Machine-learning estimates, not calculations

surrogate HSE06 gives interstitial nitrogen next to interstitial gallium (N$_\text{i}$–Ga$_\text{i}$) in GaN (remark: shallow levels aren't counted) a transition level above valence band (+2/0) of 2.44 eV.